ML estimates for materials that may not exist (not simulated directly):

| Compound | Symmetry | Functional | Bare plasma frequency ωpl [eV] |
|---|---|---|---|
| La5AgGa2 | I4/mmm | ML-r2SCAN | 2.9 |